Surrogate-model predictions

zinc-blende GaAs, Cd_Ga-F_i pair / surrogate HSE06 / binding energy (positive if they attract) (Cd_Ga(-1) + F_i(+1) → Cd_Ga–F_i(0)): 0.36 eV
ZrO2 in P21/c, Mn migration by the vacancy mechanism, monoclinic, on Zr's site, paired with a vacancy of Zr, charge -4 / ML-estimated HSE06 / migration barrier: 2.8 eV
silicon, nearest-neighbor pair of interstitial Cl and a C_i interstitial / estimated HSE06 / binding energy (positive if they attract) (C_i(-1) + Cl_i(0) → C_i–Cl_i(-1)): 2.23 eV
monoclinic HfO2 in P21/c, complex of a Fe_Hf substitution and substitutional nitrogen on the oxygen sublattice / ML-HSE06 (remark: shallow levels aren't counted) / +5/+4 level, VBM-referenced: 0.28 eV
beta-Ga2O3 in C2/m, Ca at a Ga site paired with a Mg atom occupying a Ga site / ML-HSE06 / binding energy of the neutral pair: 0.55 eV
SiC in P63mc, In atom at an interstitial site in the +1 charge state, 4H / ML-predicted r2SCAN / migration barrier: 2.23 eV
corundum (Al2O3), nearest-neighbour pair of Si substituting for Al and the K interstitial / ML-predicted HSE06 (remark: shallow levels aren't counted) / E_C − ε(+2/0): 1.92 eV
fluorite CaF2, Na interstitial next to one C atom in place of a host Ca atom / ML-estimated HSE06 (remark: shallow levels aren't counted) / transition level below conduction band (+1/-1): 3.27 eV
wurtzite GaN, one K atom in an interstitial position directly beside substitutional Na on the Ga site / surrogate HSE06 / binding energy associated with Na_Ga(-1) + K_i(+1) → Na_Ga–K_i(0): 0.95 eV
wurtzite ZnO, 1NN complex of La occupying one Zn site with C occupying one O site / ML-HSE06 / binding energy (positive if they attract) (C_O(-1) + La_Zn(+1) → C_O–La_Zn(0)): 0.76 eV
bulk 2H-MoS2, Y atom occupying a Mo site beside P on the S site / ML-HSE06 / binding energy (Fermi level at mid-gap): -0.54 eV
diamond (C), Si on C's site next to Sn on C's site / surrogate HSE06 (remark: shallow levels aren't counted) / +2/+1 level, VBM-referenced: 0.2 eV
BeO in P63mc, interstitially diffusing In carrying total charge +1, wurtzite / ML-predicted HSE06 / migration barrier: 1.08 eV
c-BN, nearest-neighbour configuration of an interstitial F atom and C on the N sublattice / surrogate HSE06 (remark: shallow levels aren't counted) / +1/0 thermodynamic level (from VBM): 0.38 eV
hafnon, HfSiO4, substitutional Se on the O sublattice beside a Ga atom occupying a Si site / ML-predicted HSE06 (remark: shallow levels aren't counted) / E(+1/0) − E_VBM: 2.06 eV
cubic CdTe, Zn on Cd's site next to interstitial Cr / ML-HSE06 / complex binding energy with E_F at the valence band's top: 0.15 eV
α-quartz SiO2, Zr_i with charge +4 / ML-predicted r2SCAN / hopping barrier for long-range diffusion: 1.1 eV
zinc-blende InP in F-43m, nearest-neighbor pair of the P vacancy and substitutional Mn on the In sublattice / ML-HSE06 / binding energy for all-neutral constituents: 1.56 eV
ZnTe in F-43m, vacancy-mediated Lu_Zn (V_Zn partner), q = -1, zinc-blende / ML-estimated r2SCAN / activation energy for migration: 1.52 eV
InGaZnO4 in P2/m, S on O's site next to interstitial H, an ordered alloy / ML-estimated HSE06 (remark: shallow levels aren't counted) / thermodynamic +5/+3 level above the valence band: 0.27 eV
zinc-blende AlAs, substitutional In on the Al sublattice next to a Si atom occupying an Al site / ML-predicted HSE06 / pair binding energy at total charge +1: 0.05 eV
Y2O3, Pt on interstitial sites carrying total charge +1, bixbyite / ML-estimated HSE06 / activation energy for migration: 1.25 eV
BAs, interstitial Si atoms, q = +4, zinc-blende / ML-estimated r2SCAN / rate-limiting migration barrier: 2.59 eV
tungstenite (WS2) in P63/mmc, complex of substitutional O on the S sublattice and a Ti atom occupying a W site / surrogate HSE06 (remark: shallow levels aren't counted) / ε(0/-1) above the valence band maximum: 0.2 eV
w-AlN, Sn_Al substitution beside Sc substituting for Al / ML-predicted HSE06 / binding energy (positive if they attract) (Fermi level at the valence band's top): -0.02 eV
ZnSe in F-43m, -1 state of La on Zn moving with a neighbouring V_Zn, zinc-blende / ML-r2SCAN / rate-limiting migration barrier: 1.8 eV
anatase TiO2, substitutional B on the Ti site adjacent to substitutional I on the O site / estimated HSE06 / binding energy in the neutral charge state: 4.12 eV
2H-WSe2 in P63/mmc, P on Se's site next to interstitial Cu / ML-estimated HSE06 / binding energy (positive if they attract) (P_Se(-1) + Cu_i(+1) → P_Se–Cu_i(0)): 0.74 eV
cubic CeO2, Ge on Ce's site next to interstitial Co / ML-predicted HSE06 / binding energy (positive if they attract) (Ge_Ce(0) + Co_i(+3) → Ge_Ce–Co_i(+3)): 1.02 eV
rutile stannic oxide in P42/mnm, no. 136, indium replacing tin paired with vanadium in an interstitial position / ML-HSE06 (remark: shallow levels aren't counted) / transition level ε(+1/0) measured from the VBM: 2.79 eV